Machine-learning estimates, not calculations

cubic ytterbium(111)/bcc potassium(111) by ML-r2SCAN+rVV10 -> work of separation 0.58 J/m²
α-BiNbO₄(010)/perovskite potassium magnesium hydride (110) by ML-r2SCAN+rVV10 -> work of separation 0.72 J/m²
P63/mmc SrCuAs(10-10) on F-43m GaSb(110) by ML-r2SCAN+rVV10 -> work of separation 0.7 J/m²
cubic rubidium telluride (110)/tetragonal hafnium oxide (001) by ML-r2SCAN+rVV10 -> work of separation 0.51 J/m²
tetragonal molybdenum dioxide (101)/aragonite-type lanthanum borate (100) by ML-r2SCAN+rVV10 (remark: this method failed a lab check: work of separation) -> work of separation 1.66 J/m²
tetragonal iron platinum (101)/trigonal titanium diselenide (0001) by ML-r2SCAN+rVV10 -> work of separation 1.09 J/m²
monoclinic tantalum diantimonide (201̄)/cubic argon(111) by ML-r2SCAN+rVV10 (remark: this method failed a lab check: work of separation) -> work of separation 0.14 J/m²
Pm-3n W(110) on F-43m AlSb(110) by ML-r2SCAN+rVV10 (remark: this method failed a lab check: work of separation) -> work of separation 2.67 J/m²
I4/mcm Pt3Ge(101) on P63/mmc Dy(0001) by ML-r2SCAN+rVV10 -> work of separation 4.1 J/m²
Pnma PtSi(011) on Pm-3m PaIr3(100) by ML-r2SCAN+rVV10 -> work of separation 4.33 J/m²
P-3m1 PtSe2(0001) on P-6m2 ZrTe(10-10) by ML-r2SCAN+rVV10 -> work of separation 0.32 J/m²
cubic Ba₃SnO(100)/AlB2-type yttrium disilicide (101̄0) by ML-r2SCAN+rVV10 -> work of separation 1.39 J/m²